Machine-learning estimates, not calculations

1. 3C-SiC (space group F-43m), Cl on C's site next to S on C's site: estimated HSE06 pairing energy (positive = bound) for p-type limit, EF = Ev -2.46 eV
2. orthorhombic HfO2 (space group Pca2_1, No. 29), Hf-site Sc complexed with interstitial Li (Sc_Hf–Li_i): surrogate HSE06 (remark: shallow levels aren't counted) (0/2-) thermodynamic transition level below the conduction band edge 0.37 eV